Learned estimates of DFT results for possibly hypothetical materials.

ML-r²SCAN+rVV10 run on GeCaSe₃ (P-31m), neutral v(Ca), μ_Ca at the Ca-rich limit finished: formation energy E_f = 6.50 eV
ML-DFT (r2SCAN) run on Ta₂Nb₄CoN₂ (P3m1), neutral v(N), μ_N at the N-rich limit finished: formation energy E_f = 3.65 eV
ML-DFT (r2SCAN) run on Au₃In (Pm-3m), neutral v(Au), μ_Au at the Au-rich limit finished: formation energy E_f = 0.12 eV
ML-DFT (r2SCAN) run on ScHf3S6 (C2/m), neutral Hf vacancy, Hf-rich finished: formation energy E_f = 1.47 eV
ML-DFT (r2SCAN) run on Sc6As3Se2S (C2/m), neutral Se vacancy, Se-rich finished: formation energy E_f = 4.34 eV
ML-DFT (r2SCAN) run on HfNiSi (P-62m), neutral v(Si), μ_Si at the Si-rich limit finished: formation energy E_f = 3.26 eV
ML-DFT (r2SCAN) run on LuScAl (P4mm), neutral v(Al), μ_Al at the Al-rich limit finished: formation energy E_f = 1.97 eV
ML-DFT (r2SCAN) run on Ba3LaSc2Ta2O12 (P-4m2), neutral O vacancy, O-rich finished: formation energy E_f = 6.84 eV